Estimated by a model fitted to DFT

crystal & theory & remark & work of separation [J/m²] \\
\hline
Nb (110)/In$_2$O$_3$ (110) (bixbyite type) & ML-r2SCAN+rVV10 & this method failed a lab check: a work of adhesion's change between two substrates & 3.29 \\
R-3m Sb (01-15) on Fm-3m Ir (110) & ML-r2SCAN+rVV10 & - & 2.97 \\
Fm-3m PbS(100) on Fm-3m SnF3(100) & ML-r2SCAN+rVV10 & - & 0.24 \\
Fm-3m Al (110) on P-4m2 Si$_3$Ge (112) [diamond structure (110)] & ML-r2SCAN+rVV10 & this method failed a lab check: work of separation & 1.97 \\
Pa-3 PdSb$_2$ (110) on F-43m DyNiSb (110) & ML-r2SCAN+rVV10 & this method failed a lab check: work of separation & 1.95 \\
F-43m GaAs(110) on R-3m Ba3V2O8(0001) & ML-r2SCAN+rVV10 & - & 0.34 \\
P6$_3$/mmc Lu (0001) on Fd-3m LaRh$_2$ (111) & ML-r2SCAN+rVV10 & - & 2.97 \\
I4/mcm Mo2B(001) on Pm-3m MgAg(111) & ML-r2SCAN+rVV10 & - & 2.72 \\
Cmcm YSi (001) on P6$_3$/mmc Nb$_2$GaC (0001) & ML-r2SCAN+rVV10 & - & 3.19 \\
Fe (110)/Re-terminated rhenium diboride-type ReB$_2$ (0001) & ML-r2SCAN+rVV10 & this method has passed no lab check, and failed one on pairs that react & 5.41 \\
I4/mmm Mn$_2$Au (001) on R-3m NaScO$_2$ (10-14) & ML-r2SCAN+rVV10 & this method failed a lab check: work of separation & 1.82 \\
Pnma YCrO$_3$ (100) on P-43m Cu$_3$VS$_4$ (110) & ML-r2SCAN+rVV10 & - & 1.16 \\
Pm-3n Cr$_3$Si (100) on I-4 BPO$_4$ (100) & ML-r2SCAN+rVV10 & this method failed a lab check: work of separation & 0.73 \\
Pm-3m TiIr$_3$ (100) on P2$_1$/m ZrSe$_3$ (101) & ML-r2SCAN+rVV10 & this method failed a lab check: work of separation & 2.89 \\
Pnma Cs2S(101) on R-3m AgScO2(0001) & ML-r2SCAN+rVV10 & - & 1.47 \\
TiAl (101)/Ta-terminated TaN (0001) (ε-TaN type) & ML-r2SCAN+rVV10 & this method has passed no lab check, and failed one on pairs that react & 4.94 \\
Fm-3m LaSb (100) on R-3m PdCoO$_2$ (01-15) & ML-r2SCAN+rVV10 & - & 2.06 \\
Im-3m Mo (111) on I4/m Zr$_5$Te$_4$ (110) & ML-r2SCAN+rVV10 & - & 2.07 \\
F-43m ZnSe(110) on I-42m Cu2CdSnTe4(101) & ML-r2SCAN+rVV10 & - & 0.29 \\
P41212 TeO2(110) on P-3m1 Mg3Sb2(0001) & ML-r2SCAN+rVV10 & - & 0.97 \\
Pm-3m SrMg (100) on R-3m RbSmS$_2$ (0001) & ML-r2SCAN+rVV10 & this method failed a lab check: work of separation & 0.21 \\
Pbcm PbO (100) on P2$_1$/c ZrO$_2$ (110) & ML-r2SCAN+rVV10 & - & 0.71 \\
Im-3m Nb (110) on P6$_3$/mmc AuSn (10-10) & ML-r2SCAN+rVV10 & - & 2.9 \\
Pm-3m SrTl (110) on Pnma HfSi (001) & ML-r2SCAN+rVV10 & - & 1.61 \\
I4/mmm In (001) on Pnma Ca$_2$Sn (100) & ML-r2SCAN+rVV10 & this method failed a lab check: work of separation & 1.21 \\
Cmcm NiB (110) on P-3m1 CaMg$_2$Sb$_2$ (0001) & ML-r2SCAN+rVV10 & this method failed a lab check: work of separation & 2.1 \\
Pnma Pt$_3$Ge$_2$ (001) on Pnma ZrPtGe (100) & ML-r2SCAN+rVV10 & - & 3.49 \\
Zr(0001) on LaAlO3(10−14) (rhombohedral perovskite structure) & ML-r2SCAN+rVV10 & this method failed a lab check: a work of adhesion's change between two substrates & 2.42 \\
Fm-3m Cu (100) on Pnma SrNbO$_3$ (010) & ML-r2SCAN+rVV10 & - & 1.71 \\
Bi (0001)/B-terminated aluminium diboride-type ScB$_2$ (0001) & ML-r2SCAN+rVV10 & this method has passed no lab check, and failed one on pairs that react & 1.57 \\
I4/mcm Mo$_5$Si$_3$ (110) on P4/mmm TiAl (101) & ML-r2SCAN+rVV10 & - & 3.88 \\
Pm-3m Pd3Sn(100) on Cmcm YGe(001) & ML-r2SCAN+rVV10 & - & 3.13 \\